These calculated values have been blurred a little, so none is exact

crystal	symmetry	case	theory	remark	result
BN	F-43m	Mg on B's site next to Mg on B's site	approximate HSE	-	E_bind (Mg_B^{-1} + Mg_B^{-1} → (Mg_B–Mg_B)^{-2}, energy released on pairing) -0.25 eV
cubic Y2O3	Ia-3	Ca on Y's site next to Ge on Y's site	approximate HSE	-	E_bind (Ca_Y^{-1} + Ge_Y^{-1} → (Ca_Y–Ge_Y)^{-2}, energy released on pairing) 0 eV
GaP	-	V_P-Cd_Ga complex	approximate HSE	v_P can rearrange into a lower defect	E_bind (Cd_Ga^{-1} + V_P^{0} → (Cd_Ga–V_P)^{-1}, energy released on pairing) 1.22 eV
beta-Si3N4	-	H_i-Al_Si complex	approximate HSE	-	E_bind (Al_Si^{-1} + H_i^{+1} → (Al_Si–H_i)^{0}, energy released on pairing) 0.92 eV
ordered Hf0.5Zr0.5O2	Pc, #7	H_i-W_Hf complex, ordered mixed crystal	approximate HSE	-	E_bind (W_Hf^{+1} + H_i^{+1} → (W_Hf–H_i)^{+2}, energy released on pairing) -0.53 eV
quartz (SiO2)	P3221, #154	F_i-C_O complex	approximate HSE	C_O–F_i can rearrange into a lower defect	donor level (+1/0) below Ec 5.44 eV
rutile GeO2	-	V_Ge-As_Ge complex	approximate HSE	the host may rearrange around As_Ge–v_Ge(0); As_Ge–v_Ge can rearrange into a lower defect; v_Ge(0) can rearrange into a lower defect; the host may rearrange around v_Ge(0); v_Ge can rearrange into a lower defect	E_bind (neutral pair from neutral constituents, energy released on pairing) 3.01 eV
diamond-cubic C	Fd-3m, #227	diffusion of interstitial vanadium, 1+ charge state	approximate r²SCAN	-	migration barrier for 3D percolation 2.84 eV
4H-SiC	P63mc, #186	S_C-N_C complex	approximate HSE	-	triple donor level (+3/+2) above Ev 2.18 eV
baddeleyite-type HfO2	-	H_i-Mg_Hf complex	approximate HSE	-	transition level (−1/−3) above Ev 4.65 eV
GaN	-	F_i-Sc_Ga complex	approximate HSE	Sc_Ga–F_i(+1) can rearrange into a lower defect; Sc_Ga–F_i can rearrange into a lower defect; the host may rearrange around Sc_Ga–F_i(+1)	transition level (+1/−1) below Ec 3.08 eV
α-Al2O3	-	H_i-Ge_Al complex	approximate HSE	-	E_bind (EF = Ev + Eg/2, energy released on pairing) -0.72 eV
Si	-	Sn_Si-B_Si complex	approximate HSE	-	E_bind (neutral pair from neutral constituents, energy released on pairing) 0.4 eV
Ge	-	O_i-O_i complex	approximate HSE	-	E_bind (neutral pair from neutral constituents, energy released on pairing) 0.3 eV
hexagonal La2O3	-	O_i-Y_La complex	approximate HSE	-	E_bind (Y_La^{0} + O_i^{-2} → (Y_La–O_i)^{-2}, energy released on pairing) 0.35 eV
Ga2O3	C2/m	Zn migration by the interstitial mechanism, β-phase, charge +2	approximate r²SCAN	-	migration barrier height along [0 1 0] 0 eV